Machine-learning estimates, not calculations

Q: What does surrogate r2SCAN+rVV10 give for NdTe(100) on a SrF2(110) substrate (remark: this method failed a lab check: work of separation)?
A: The W_sep is 0.41 J/m².

Q: What does surrogate r2SCAN+rVV10 give for P-43m Cu3NbSe4(100) on P4/nmm NdSF(001)?
A: The W_sep is 0.82 J/m².

Q: What does surrogate r2SCAN+rVV10 give for Zr3AlN(021) on a Na(110) substrate?
A: The W_sep is 1.21 J/m².

Q: What does surrogate r2SCAN+rVV10 give for TbTe(100) on a V3Sn(100) substrate?
A: The W_sep is 1.64 J/m².

Task: estimate the surrogate r2SCAN+rVV10 result for Mo2N(001) on a Sc3InN(110) substrate.
Answer: W_sep 2.57 J/m²

Task: estimate the surrogate r2SCAN+rVV10 result for CaO2H2(0001) on a B6P(0001) substrate.
Answer: W_sep 0.3 J/m²

Task: estimate the surrogate r2SCAN+rVV10 result for AlGaAs2(112) [zincblende (110)] on a LaOF(100) substrate.
Answer: W_sep 1.55 J/m²

Q: What does surrogate r2SCAN+rVV10 give for Be(10-11) on a SrMg(110) substrate?
A: The W_sep is 1.89 J/m².